ML estimates (not first-principles results)

ML-r²SCAN predicts that PrNbPO (space group P4/nmm) has a single-crystal elastic constant C66 of 81.3 GPa. ML-r²SCAN gives YRu6Ge5 (space group Immm) a single-crystal elastic constant C66 of 81.4 GPa. ML-r²SCAN gives Ba2Sr5Ca4 (space group C2/m) a single-crystal elastic constant C66 of 7.6 GPa. ML-r²SCAN gives MnRuAl3 (space group P4mm) a single-crystal elastic constant C66 of 126.1 GPa. ML-r²SCAN predicts that Sc6Ti8AlAg (space group Cmc21) has a single-crystal elastic constant C66 of 40.3 GPa. ML-r²SCAN gives Ca4Zr3O10 (space group I4/mmm) a single-crystal elastic constant C66 of 73.7 GPa. ML-r²SCAN gives GdRh9Si4 (space group I4/mcm) a single-crystal elastic constant C66 of 75.7 GPa. ML-r²SCAN gives Sr9CaBi6 (space group I4/m) a single-crystal elastic constant C66 of 18.4 GPa. ML-r²SCAN predicts that Co5La7 (space group I4mm) has a single-crystal elastic constant C66 of 16.2 GPa. ML-r²SCAN gives Hf4Ga5Mg (space group P4/m) a single-crystal elastic constant C66 of 64.3 GPa. ML-r²SCAN predicts that Ba2YInO5 (space group Cmc21) has a single-crystal elastic constant C66 of 50.6 GPa. ML-r²SCAN gives CoPdSn2 (space group Pmc21) a single-crystal elastic constant C66 of 63.8 GPa.